crystal; symmetry; functional; result
Al9ScBaGe3; No. 99; ML-r²SCAN; formation energy -0.20 eV per atom
Ag4Mg3Cs11Se6I7; No. 186; ML-HSE06; electronic permittivity 3.66